crystal; space group; theory; total infrared intensity [km/mol]
Ba6InN5; P63/mcm; ML-DFT-r2SCAN; 12694
Ca6SiO8; Fm-3m, no. 225; ML-DFT-r2SCAN; 10211
MnSc4O8; C2/m, no. 12; ML-r2SCAN+U and HSE06; 14666
CsAuSe; Cmcm, no. 63; ML-r2SCAN+rVV10 and r2SCAN; 140
Mn2Sn8S5O5; Pnma, no. 62; ML-r2SCAN+U and HSE06; 13830
LiNpClF4; C2/m, no. 12; ML-DFT-r2SCAN; 2351
OsSi4; P-1, no. 2; ML-DFT-r2SCAN; 1682
OsSi4P4; P1; ML-DFT-r2SCAN; 2879
ZrWO5; Ama2, no. 40; ML-DFT-r2SCAN; 10049
FeSc2AlO6; R3, no. 146; ML-r2SCAN+U and HSE06; 10519
Cu4MgO3; P2/c, no. 13; ML-r2SCAN+U and HSE06; 2825
BaZn2(PO4)2; P2_12_12_1, no. 19; ML-DFT-r2SCAN; 7620